{"formula": "tetragonal Pd3AgZn5La5", "sg": "P4mm", "case": "Pd_Zn + Zn_Pd antisite pair, charge: 0", "xc": "ML-r2SCAN", "energy to exchange two nearby atoms [eV]": 0.12}
{"formula": "Ti7TaN8", "sg": "Immm", "case": "Ta and Ti on each other's sites, charge: 0", "xc": "ML-r2SCAN", "energy to exchange two nearby atoms [eV]": -0.17}
{"formula": "triclinic AlGd3O6", "sg": "P-1", "case": "Al_Gd + Gd_Al antisite pair, charge: 0", "xc": "ML-r2SCAN", "energy to exchange two nearby atoms [eV]": 2.30}
{"formula": "trigonal CrAcTeO6", "sg": "P-31c", "case": "Cr_Te + Te_Cr antisite pair, charge: 0", "xc": "ML-r²SCAN+U", "energy to exchange two nearby atoms [eV]": 2.60}
{"formula": "YCuAl3", "sg": "I4mm", "case": "Y and Cu on each other's sites, charge: 0", "xc": "ML-r2SCAN", "energy to exchange two nearby atoms [eV]": 3.97}
{"formula": "orthorhombic Au4Ag3Pt", "sg": "Immm", "case": "Pt_Au + Au_Pt antisite pair, charge: 0", "xc": "ML-r2SCAN", "energy to exchange two nearby atoms [eV]": 0.11}
{"formula": "monoclinic In3ScS6", "sg": "P21/m", "case": "Sc_In + In_Sc antisite pair, charge: 0", "xc": "ML-r2SCAN", "energy to exchange two nearby atoms [eV]": -0.01}
{"formula": "SrTiSi3O9", "sg": "P1", "case": "Si and Ti on each other's sites, charge: 0", "xc": "ML-r2SCAN", "energy to exchange two nearby atoms [eV]": 1.63}